Estimated by a model fitted to DFT

Compound, Functional, Remark, Work of separation [J/m²]
Pm-3m TbMg(100) on C2/m Hf2Te(001), surrogate r2SCAN+rVV10, -, 1.9
P21/m ZrS3(001) on Pnma YAlO3(100), surrogate r2SCAN+rVV10, -, 0.5
I4/m Nb₅Se₄(110) with a P4/nmm TaMoN(001) overlayer, surrogate r2SCAN+rVV10, -, 1.2
P6₃/mmc Na₃As(0001) with a Fm3̄m Cu(100) overlayer, surrogate r2SCAN+rVV10, this method failed a lab check: work of separation, 1
P6₃/mmc Ti₂AlN(101̄0) with a P6₃/mmc V₂AlC(101̄0) overlayer, surrogate r2SCAN+rVV10, -, 4.5
Pnnm PtGe₂(101) with a P4/mmm FeNi(100) overlayer, surrogate r2SCAN+rVV10, -, 2.8
Fd3̄m Pd₁₃Te₃(100) with a P4/mmm NbRu(101) overlayer, surrogate r2SCAN+rVV10, -, 3.8
Im3̄m Nb(110) with a C2/m NbTe₂(201̄) overlayer, surrogate r2SCAN+rVV10, -, 2
P6₃mc AlN(101̄0) with a Pm3̄m PdCu₃(111) overlayer, surrogate r2SCAN+rVV10, this method failed a lab check: work of separation, 2.2
Pnma LaGaO₃(110) with a Fdd2 PtF₄(100) overlayer, surrogate r2SCAN+rVV10, -, 2.4
Pnma ScAlO3(001) on Pna21 LiB3O5(100), surrogate r2SCAN+rVV10, -, 2.1
P6₃mc MoN(112̄0) with a P6₃/mmc Hf₃Al₃C₅(0001) overlayer, surrogate r2SCAN+rVV10, -, 3.6
Cmcm CsCuO(100) with a P6₃mc GaN(101̄0) overlayer, surrogate r2SCAN+rVV10, -, 1
I4̄2m Cu₂HgGeS₄(103) with an Im3̄m W(100) overlayer, surrogate r2SCAN+rVV10, this method failed a lab check: work of separation, 3.2
P6₃/mmc PtSn(101̄1) with a Fm3̄m PtSn₂(111) overlayer, surrogate r2SCAN+rVV10, -, 2
Pm3̄m FeNi₃(100) with an Im3̄m Li(100) overlayer, surrogate r2SCAN+rVV10, -, 2.7